Formula, Space group, System, Theory, Remark, Result
CaTl₂Te₂, "R3̄m, rhombohedral", -, ML-DD-r²SCANH with spin-orbit coupling, -, estimated bandgap 1.18 eV
Tm₈B₁₂P₃O₃₇, "P1̄, triclinic", -, ML-r2SCAN, -, direction-averaged coefficient of linear thermal expansion (CLTE) at 300 K 5.0 ppm/°C
single-layer GaSe in contact with VS₂, -, -, ML-r²SCAN+rVV10 with HSE06 band edges, this method failed a lab check, n-SBH 2.08 eV
NiScMgLa, "Imm2, orthorhombic", -, ML-r2SCAN, -, shear modulus G 21.9 GPa
BeHgTe₂, "I4̄2d, tetragonal", "Al on the Hg site, at the allowed chemical potentials that minimize its formation energy", ML-r²SCAN+rVV10 with HSE06 band edges, further charges may be stable, formation energy with the Fermi level at midgap 0.54 eV
BaSbF7, P-1, temperature: 300, ML-r2SCAN, -, "directionally averaged lattice thermal conductivity κ_l at 300 K for a monoisotopic composition (Peierls–Boltzmann equation, r2SCAN) 0.74 W/mK"
Mn₂Ho₂C₃, "C2/m, monoclinic", -, ML-r2SCAN, -, intrinsic resistivity at 300 K 71 uOhm cm
Ge₃CS₈, "C222₁, orthorhombic", -, ML-r²SCAN+rVV10, -, ΔE_f -0.20 eV per atom